# Predictions of a model fitted to DFT for materials that may not exist

We ran ML-r2SCAN with hybrid band edges on an In0.6Hf0.4O1.7 gate dielectric on 1L WSe2 (remark: a learned potential made the glass; this method failed a lab check) and found that its conduction band offset (barrier for electrons) is -0.5 eV. We ran ML-r2SCAN with hybrid band edges on amorphous La0.5Ti0.5O1.5P0.17 on InGaAs2 (remark: a learned potential made the glass; this method failed a lab check) and found that its conduction band offset (barrier for electrons) is 2.4 eV. We ran ML-r2SCAN with hybrid band edges on a TiO0.44N1.04 gate dielectric on Ga2AsP (remark: a learned potential made the glass; this method failed a lab check) and found that its conduction band offset (barrier for electrons) is -0.2 eV. We ran ML-r2SCAN with hybrid band edges on an Al0.6Hf0.4O1.7 gate dielectric on 1L MoS2 (remark: a learned potential made the glass; this method failed a lab check) and found that its conduction band offset (barrier for electrons) is 2.4 eV. When a TiO1.71N0.19 gate dielectric on Si is calculated with ML-r2SCAN with hybrid band edges (remark: a learned potential made the glass; this method failed a lab check), the conduction band offset (barrier for electrons) is -0.1 eV. When a Zn0.6Ti0.4O1.4 gate dielectric on Si is calculated with ML-r2SCAN with hybrid band edges (remark: a learned potential made the glass; this method failed a lab check), the conduction band offset (barrier for electrons) is 0.5 eV. When a Tm2O3 gate dielectric on GaAs is calculated with ML-r2SCAN with hybrid band edges (remark: a learned potential made the glass; this method failed a lab check; 4f levels left out), the conduction band offset (barrier for electrons) is 1.8 eV. We ran ML-r2SCAN with hybrid band edges on a Nb0.9Ta0.1O2.5 gate dielectric on GaN (remark: a learned potential made the glass; this method failed a lab check) and found that its conduction band offset (barrier for electrons) is 0.8 eV. When a LaNbO4 gate dielectric on 4H-SiC is calculated with ML-r2SCAN with hybrid band edges (remark: a learned potential made the glass; this method failed a lab check), the conduction band offset (barrier for electrons) is -0.1 eV. When a Nb0.6Hf0.4O1.4P0.6 gate dielectric on GaN is calculated with ML-r2SCAN with hybrid band edges (remark: a learned potential made the glass; this method failed a lab check), the conduction band offset (barrier for electrons) is 0.7 eV. We ran ML-r2SCAN with hybrid band edges on a Be0.6Ga0.4O1.2 gate dielectric on GaAs (remark: a learned potential made the glass; this method failed a lab check) and found that its conduction band offset (barrier for electrons) is 1.3 eV. When a Ba0.7In0.3O1.15 gate dielectric on GaN is calculated with ML-r2SCAN with hybrid band edges (remark: a learned potential made the glass; this method failed a lab check), the conduction band offset (barrier for electrons) is 0.4 eV. We ran ML-r2SCAN with hybrid band edges on amorphous Ga0.7La0.3O1.5 on monolayer MoS2 (remark: a learned potential made the glass; this method failed a lab check) and found that its conduction band offset (barrier for electrons) is 1.8 eV. We ran ML-r2SCAN with hybrid band edges on a Nb0.8Ca0.2O2.2 gate dielectric on GaAs (remark: a learned potential made the glass; this method failed a lab check) and found that its conduction band offset (barrier for electrons) is 0.8 eV. When a La0.7Al0.3O0.91N0.39 gate dielectric on 4H-SiC is calculated with ML-r2SCAN with hybrid band edges (remark: a learned potential made the glass; this method failed a lab check), the conduction band offset (barrier for electrons) is 0.0 eV. We ran ML-r2SCAN with hybrid band edges on amorphous LaTaO4 on monolayer MoSe2 (remark: a learned potential made the glass; this method failed a lab check) and found that its conduction band offset (barrier for electrons) is 2.3 eV.